Surrogate-model predictions

{"compound": "Mo5Ge3(101)/V2AlC(0001)", "method": "ML-predicted r2SCAN+rVV10", "W_sep [J m-2]": 5.03}